Formula & Space group & Theory & Bulk modulus B [GPa] \\
\hline
tetragonal Ge$_4$NiSb$_2$V$_6$ & P4/nmm, No. 129 & ML-r2SCAN+rVV10 & 115 \\